Crystal  Symmetry  Method  Remark  Result
NdO2(IO3)  Pna21, orthorhombic  ML-HSE06  4f levels left out  estimated bandgap energy 3.7 eV
a-Si0.427B0.533N0.04:H (25 at.% H, density 1.614 g/cm³)  -  ML-r2SCAN  a learned potential made the glass  total dielectric constant (electronic + ionic) 10